Estimates from a network trained on simulations for materials that may not exist (not first-principles results).

PtAgSn2 (P-3m1) / ML-HSE / predicted band gap 0.00 eV
SrHfSnS4 (Pnma), missing sulfur atom / ML-r2SCAN+rVV10 with HSE06 band edges (remark: further charges may be stable) / transition level above valence band (0/-1) 1.50 eV
SrYU2 (P63cm) / ML-r²SCAN / shear modulus 25.0 GPa
CuIr3O8 (R-3m) / ML-r2SCAN+U / formation energy -0.73 eV/atom
Ba2SrTeO6 (R-3), samarium substitutional on barium / ML-DD-RSH-CAM (remark: further charges may be stable; 4f levels left out) / transition level above valence band (+1/0) 5.62 eV
TlBa6Lu2Ta3O18 (C2/m) / ML-r²SCAN / shear modulus 80 GPa
30.4La2O3–55.1SiO2–14.5Bi2O3 glass (mol%) / ML-r2SCAN+rVV10 (remark: a learned potential made the glass) / Young's modulus 68 GPa
AgScW2O8 (P1), (001) surface / ML-r2SCAN+U / ionization potential 6.97 eV
K2CeS3 (C2/m), 300 K / ML-r²SCAN / isotopically pure lattice thermal conductivity 2.29 W/(m K)
CdTiO3 (Pmc21) / ML-r²SCAN / hole mass 2.22 m_e
LaLu15O16Se8 (Cm) / ML-r²SCAN / electron effective mass 0.83 m_e
(Ce,Nb)O_x-inserted amorphous SiO2/HfO2 (inserted cations: 75% Ce, 25% Nb) / ML-r²SCAN (remark: a learned potential made the glass; this method failed a lab check; the HfO2 is largely crystalline) / threshold shift -0.467 V
Nb3Ga contact on InAs(100) / ML-r2SCAN with HSE06 band edges (remark: this method failed a lab check) / electron barrier -0.37 eV
TiW6Re3 (R-3m), (0001) surface / ML-r²SCAN / work function 3.89 eV
RbCdBr2F (P21/m) / ML-r2SCAN+rVV10 / shear modulus 8.1 GPa
BaFeAs2 (P4/mmm), (311) surface / ML-r2SCAN+rVV10 / work function 3.41 eV